Task: estimate the ML-HSE06+SOC result for In₀.₄₃₇₅Ga₀.₅₆₂₅P/MgS on GaAs(001) (remark: this method failed a lab check).
Answer: conduction band step from In₀.₄₃₇₅Ga₀.₅₆₂₅P to MgS 0.42 eV

Task: estimate the ML-HSE06+SOC result for Zn₀.₃₇₅Cd₀.₆₂₅S₀.₀₆₂₅Se₀.₉₃₇₅/Al₀.₆₈₇₅Ga₀.₃₁₂₅As₀.₃₁₂₅Sb₀.₆₈₇₅ on InSb(001) (remark: this method failed a lab check).
Answer: conduction band step from Zn₀.₃₇₅Cd₀.₆₂₅S₀.₀₆₂₅Se₀.₉₃₇₅ to Al₀.₆₈₇₅Ga₀.₃₁₂₅As₀.₃₁₂₅Sb₀.₆₈₇₅ 0.71 eV

Q: What does ML-HSE06+SOC give for GaAs₀.₉₃₇₅P₀.₀₆₂₅/AlAs₀.₇₅Sb₀.₂₅ on GaAs(001) (remark: this method failed a lab check)?
A: The conduction band step from GaAs₀.₉₃₇₅P₀.₀₆₂₅ to AlAs₀.₇₅Sb₀.₂₅ is -0.01 eV.

Q: What does ML-HSE06+SOC give for CdTe/Hg₀.₃₇₅Mg₀.₆₂₅Te on CdTe(001) (remark: this method failed a lab check)?
A: The conduction band step from CdTe to Hg₀.₃₇₅Mg₀.₆₂₅Te is 0.02 eV.

Task: estimate the ML-HSE06+SOC result for In₀.₆₈₇₅Al₀.₃₁₂₅As/InAs₀.₆₈₇₅P₀.₃₁₂₅ on GaSb(001) (remark: this method failed a lab check).
Answer: conduction band step from In₀.₆₈₇₅Al₀.₃₁₂₅As to InAs₀.₆₈₇₅P₀.₃₁₂₅ -0.24 eV

Q: What does ML-HSE06+SOC give for In₀.₈₇₅Ga₀.₁₂₅As/GaP₀.₃₁₂₅Sb₀.₆₈₇₅ on GaSb(001) (remark: this method failed a lab check)?
A: The conduction band step from In₀.₈₇₅Ga₀.₁₂₅As to GaP₀.₃₁₂₅Sb₀.₆₈₇₅ is 0.66 eV.

Q: What does ML-HSE06+SOC give for Ge/Si₀.₁₅₆₂₅Ge₀.₈₄₃₇₅ on Si₀.₀₆₂₅Ge₀.₉₃₇₅(001) (remark: this method failed a lab check)?
A: The conduction band step from Ge to Si₀.₁₅₆₂₅Ge₀.₈₄₃₇₅ is 0.02 eV.

Q: What does ML-HSE06+SOC give for In₀.₁₂₅Ga₀.₈₇₅N/In₀.₂₅Al₀.₇₅N on ZnO(0001) (remark: this method failed a lab check)?
A: The conduction band step from In₀.₁₂₅Ga₀.₈₇₅N to In₀.₂₅Al₀.₇₅N is 0.48 eV.

Task: estimate the ML-HSE06+SOC result for GaN/In0.125Al0.875N on Al0.5Ga0.5N(10−10) (remark: this method failed a lab check).
Answer: conduction band step from GaN to In₀.₁₂₅Al₀.₈₇₅N 0.47 eV

Q: What does ML-HSE06+SOC give for InAs/In₀.₁₈₇₅Ga₀.₈₁₂₅As₀.₅₆₂₅Sb₀.₄₃₇₅ on GaSb(001) (remark: this method failed a lab check)?
A: The conduction band step from InAs to In₀.₁₈₇₅Ga₀.₈₁₂₅As₀.₅₆₂₅Sb₀.₄₃₇₅ is 0.35 eV.

Q: What does ML-HSE06+SOC give for In0.125Ga0.875As/Ge0.96875Sn0.03125 on Al0.8125Ga0.1875As(001) (remark: this method failed a lab check)?
A: The conduction band step from In₀.₁₂₅Ga₀.₈₇₅As to Ge₀.₉₆₈₇₅Sn₀.₀₃₁₂₅ is 0.09 eV.

Q: What does ML-HSE06+SOC give for AlSb/Al0.5625Ga0.4375As on Hg0.6875Zn0.3125S(001) (remark: this method failed a lab check)?
A: The conduction band step from AlSb to Al₀.₅₆₂₅Ga₀.₄₃₇₅As is 0.12 eV.

Q: What does ML-HSE06+SOC give for In0.375Ga0.625As0.625P0.375/In0.625Ga0.375P on GaAs(001) (remark: this method failed a lab check)?
A: The conduction band step from In₀.₃₇₅Ga₀.₆₂₅As₀.₆₂₅P₀.₃₇₅ to In₀.₆₂₅Ga₀.₃₇₅P is 0.15 eV.

Task: estimate the ML-HSE06+SOC result for Al0.3125Ga0.6875P0.8125Sb0.1875/Al0.5Ga0.5As0.4375Sb0.5625 on InP(001) (remark: this method failed a lab check).
Answer: conduction band step from Al₀.₃₁₂₅Ga₀.₆₈₇₅P₀.₈₁₂₅Sb₀.₁₈₇₅ to Al₀.₅Ga₀.₅As₀.₄₃₇₅Sb₀.₅₆₂₅ 0.54 eV

Q: What does ML-HSE06+SOC give for Al₀.₃₇₅Ga₀.₆₂₅P₀.₅Sb₀.₅/In₀.₂₅Ga₀.₇₅As on GaAs(110) (remark: this method failed a lab check)?
A: The conduction band step from Al₀.₃₇₅Ga₀.₆₂₅P₀.₅Sb₀.₅ to In₀.₂₅Ga₀.₇₅As is -0.24 eV.

Task: estimate the ML-HSE06+SOC result for In₀.₁₂₅Al₀.₈₇₅As₀.₅₆₂₅P₀.₄₃₇₅/GaAs on In₀.₁₂₅Ga₀.₈₇₅As(001) (remark: this method failed a lab check).
Answer: conduction band step from In₀.₁₂₅Al₀.₈₇₅As₀.₅₆₂₅P₀.₄₃₇₅ to GaAs -0.07 eV

Q: What does ML-HSE06+SOC give for Al₀.₆₂₅Ga₀.₃₇₅As₀.₆₂₅P₀.₃₇₅/In₀.₈₁₂₅Al₀.₁₂₅Ga₀.₀₆₂₅As₀.₈₇₅Sb₀.₁₂₅ on In₀.₄₉Ga₀.₅₁As(001) (remark: this method failed a lab check)?
A: The conduction band step from Al₀.₆₂₅Ga₀.₃₇₅As₀.₆₂₅P₀.₃₇₅ to In₀.₈₁₂₅Al₀.₁₂₅Ga₀.₀₆₂₅As₀.₈₇₅Sb₀.₁₂₅ is -0.54 eV.

Q: What does ML-HSE06+SOC give for GaP₀.₃₇₅Sb₀.₆₂₅/In₀.₆₂₅Ga₀.₃₇₅P on InP(001) (remark: this method failed a lab check)?
A: The conduction band step from GaP₀.₃₇₅Sb₀.₆₂₅ to In₀.₆₂₅Ga₀.₃₇₅P is -0.28 eV.

Q: What does ML-HSE06+SOC give for In₀.₃₇₅Al₀.₁₂₅Ga₀.₅As₀.₉₃₇₅Sb₀.₀₆₂₅/InP on AlAs₀.₈₇₅Sb₀.₁₂₅(001) (remark: this method failed a lab check)?
A: The conduction band step from In₀.₃₇₅Al₀.₁₂₅Ga₀.₅As₀.₉₃₇₅Sb₀.₀₆₂₅ to InP is 0.06 eV.

Q: What does ML-HSE06+SOC give for In0.125Ga0.875As0.1875Sb0.8125/GaSb on InP(001) (remark: this method failed a lab check)?
A: The conduction band step from In₀.₁₂₅Ga₀.₈₇₅As₀.₁₈₇₅Sb₀.₈₁₂₅ to GaSb is 0.26 eV.

Task: estimate the ML-HSE06+SOC result for Si₀.₀₉₃₇₅Ge₀.₉₀₆₂₅/Si₀.₁₈₇₅Ge₀.₈₁₂₅ on Si(110) (remark: this method failed a lab check).
Answer: conduction band step from Si₀.₀₉₃₇₅Ge₀.₉₀₆₂₅ to Si₀.₁₈₇₅Ge₀.₈₁₂₅ -0.02 eV

Task: estimate the ML-HSE06+SOC result for Al₀.₃₁₂₅Ga₀.₆₈₇₅Sb/In₀.₆₈₇₅Al₀.₃₁₂₅As on GaSb(001) (remark: this method failed a lab check).
Answer: conduction band step from Al₀.₃₁₂₅Ga₀.₆₈₇₅Sb to In₀.₆₈₇₅Al₀.₃₁₂₅As -0.79 eV

Task: estimate the ML-HSE06+SOC result for CdTe/CdS on CdSe₀.₆₂₅Te₀.₃₇₅(110) (remark: this method failed a lab check).
Answer: conduction band step from CdTe to CdS -0.85 eV

Q: What does ML-HSE06+SOC give for GaAs₀.₃₇₅Sb₀.₆₂₅/Al₀.₆₈₇₅Ga₀.₃₁₂₅As₀.₆₂₅Sb₀.₃₇₅ on GaSb(110) (remark: this method failed a lab check)?
A: The conduction band step from GaAs₀.₃₇₅Sb₀.₆₂₅ to Al₀.₆₈₇₅Ga₀.₃₁₂₅As₀.₆₂₅Sb₀.₃₇₅ is 0.45 eV.

Q: What does ML-HSE06+SOC give for Al₀.₃₇₅Ga₀.₆₂₅As/MgS₀.₈₇₅Te₀.₁₂₅ on GaAs(001) (remark: this method failed a lab check)?
A: The conduction band step from Al₀.₃₇₅Ga₀.₆₂₅As to MgS₀.₈₇₅Te₀.₁₂₅ is 0.08 eV.

Task: estimate the ML-HSE06+SOC result for Al0.875Ga0.125Sb/In0.1875Al0.8125As0.375Sb0.625 on GaSb(110) (remark: this method failed a lab check).
Answer: conduction band step from Al₀.₈₇₅Ga₀.₁₂₅Sb to In₀.₁₈₇₅Al₀.₈₁₂₅As₀.₃₇₅Sb₀.₆₂₅ -0.10 eV

Q: What does ML-HSE06+SOC give for In₀.₂₅Ga₀.₇₅As₀.₁₈₇₅Sb₀.₈₁₂₅/In₀.₁₂₅Al₀.₈₇₅As₀.₅Sb₀.₅ on InP(001) (remark: this method failed a lab check)?
A: The conduction band step from In₀.₂₅Ga₀.₇₅As₀.₁₈₇₅Sb₀.₈₁₂₅ to In₀.₁₂₅Al₀.₈₇₅As₀.₅Sb₀.₅ is 0.32 eV.

Q: What does ML-HSE06+SOC give for InP/In0.4375Al0.5625As0.9375P0.0625 on InP(001) (remark: this method failed a lab check)?
A: The conduction band step from InP to In₀.₄₃₇₅Al₀.₅₆₂₅As₀.₉₃₇₅P₀.₀₆₂₅ is 0.33 eV.

Task: estimate the ML-HSE06+SOC result for In₀.₃₁₂₅Ga₀.₆₈₇₅P/Si₀.₉₆₈₇₅Ge₀.₀₃₁₂₅ on Ge(110) (remark: this method failed a lab check).
Answer: conduction band step from In₀.₃₁₂₅Ga₀.₆₈₇₅P to Si₀.₉₆₈₇₅Ge₀.₀₃₁₂₅ -0.60 eV

Task: estimate the ML-HSE06+SOC result for AlAs₀.₈₇₅P₀.₁₂₅/Hg₀.₅Zn₀.₃₇₅Mg₀.₁₂₅S on GaAs(110) (remark: this method failed a lab check).
Answer: conduction band step from AlAs₀.₈₇₅P₀.₁₂₅ to Hg₀.₅Zn₀.₃₇₅Mg₀.₁₂₅S -0.96 eV

Q: What does ML-HSE06+SOC give for Zn₀.₆₂₅Cd₀.₃₇₅Se/Al₀.₀₆₂₅Ga₀.₉₃₇₅As₀.₄₃₇₅Sb₀.₅₆₂₅ on In₀.₅Al₀.₅As(001) (remark: this method failed a lab check)?
A: The conduction band step from Zn₀.₆₂₅Cd₀.₃₇₅Se to Al₀.₀₆₂₅Ga₀.₉₃₇₅As₀.₄₃₇₅Sb₀.₅₆₂₅ is 0.29 eV.

Task: estimate the ML-HSE06+SOC result for In0.4375Ga0.5625As/Al0.25Ga0.75As0.1875P0.5625Sb0.25 on InP(001) (remark: this method failed a lab check).
Answer: conduction band step from In₀.₄₃₇₅Ga₀.₅₆₂₅As to Al₀.₂₅Ga₀.₇₅As₀.₁₈₇₅P₀.₅₆₂₅Sb₀.₂₅ 0.60 eV